Estimated by a model fitted to DFT

formula, system, method, migration barrier [eV]
Y3Al5O12, "interstitial Ge atoms in charge state +4, garnet", ML-predicted HSE06, 1.41